Surrogate-model predictions

| Crystal | Symmetry | System | Theory | Remark | Result |
|---|---|---|---|---|---|
| InGaZnO4 | P2/m | La_Ga-Zn_Ga pair, an ordered alloy | ML-estimated HSE06 | shallow levels aren't counted | ε(+2/+1) referenced to the valence band edge 0.01 eV |
| diamond cubic Si | - | C_i-Na_i complex | surrogate HSE06 | shallow levels aren't counted | +1/0 charge-state transition energy above the VBM 0.59 eV |
| HfZrO4 | Pc | Ga replacing a Zr atom next to substitutional O on the Hf sublattice, an ordered alloy | estimated HSE06 | shallow levels aren't counted | transition level above valence band (-1/-2) 3.28 eV |
| diamond | - | complex of germanium on the carbon site and interstitial sodium | ML-estimated HSE06 | - | binding energy evaluated at the valence band's top -0.12 eV |
| Al2O3 | R-3c | Mn migration by the interstitial mechanism, corundum, charge 0 | ML-predicted r2SCAN | - | rate-limiting migration barrier 2.38 eV |
| A-La2O3 | - | Ti_La substitution next to a Mn interstitial | ML-HSE06 | - | binding energy (attraction positive) for Ti_La(0) + Mn_i(0) → Ti_La–Mn_i(0) 0.87 eV |
| zinc-blende InP | F-43m | Mn_i-N_i complex | estimated HSE06 | - | binding energy (positive if they attract) (between neutral defects) 1.56 eV |
| Ge-I | - | nearest-neighbor pair of a Co_i interstitial and a missing Ge atom | estimated HSE06 | shallow levels aren't counted | location of ε(0/-1) above the valence band edge 0.12 eV |